Neither calculated nor measured, every value below is a machine-learned model's estimate of what the named method would find. Some random noise has been added.

The defect-defect binding energy for ML MoSe2 with a single Co adatom sitting right next to the Nb adatom (remark: all defects neutral), according to ML-HSE06, is 2.6 eV.
We consider CuAu (101) on rock salt-structured TaN (110) with a sheet density of 6.1e14 H atoms per cm² where the two meet (remark: not checked against measurements), for which the ML-r2SCAN relaxed separation work (lower of the values for leaving the impurity on the film or on the substrate) is 0.94 J/m^2.
The ML-HSE06 result for the binding energy Eb (positive = bound) for neutral defects of P on Al's site next to interstitial Cl in zinc-blende AlAs (F-43m) is 1.1 eV.
Based on ML-HSE06, the neutral binding energy (referenced to the two isolated neutral defects, positive if pairing is favoured) for substitutional In on the Mo site in the first coordination shell of a vacant S site in ML MoS2 is estimated at 2.7 eV.
Based on ML-HSE06, the binding energy of the complex for neutral pair from neutral constituents (positive if bound) for the Br–Cu complex (Br_O–Cu_i) in α-tin monoxide (P4/nmm) is estimated at about 0.05 eV.
If you need the incremental interstitial binding energy for the defect in Si-I made by adding interstitial Fe to a vacant site bordered by one P in substitutional positions (remark: all defects neutral), ML-HSE06 gives 3.9 eV.
As for the complex formed by the Fe interstitial and substitutional F on the O site in rutile tin dioxide, the pairing energy (energy cost of separating the pair) for neutral defects with ML-HSE06 comes out at 0.0 eV.
For the Sn (100)/polar orthorhombic hafnia-structured ZrO2 (110) stack with 9.9 atoms/nm² of P between the layers (remark: this method failed a lab check: a work of adhesion's change between two substrates), ML-r2SCAN+rVV10 gives the relaxed separation work (lower of the values for leaving the impurity on the film or on the substrate) as 0.71 J/m^2.
The segregation energy (minimum dopant energy over interface sites minus its energy within the semiconductor) for one Cr atom in an interstitial position at the plane of contact between Pt2Sn3 and Si (001) (remark: an idealized interface), according to ML-r2SCAN, is -1.2 eV.
Here the segregation energy (final minus initial energy as the dopant leaves the semiconductor interior for the best interface site) for a single Pt interstitial located at the Si (111)/Sc2Pt boundary (remark: an idealized interface) is given by ML-r2SCAN as -1.2 eV.
With ML-HSE06, the binding energy (positive if they attract) (between neutral defects) for H_O-V_Si in HfSiO₄ (I4₁/amd) is 4.8 eV.
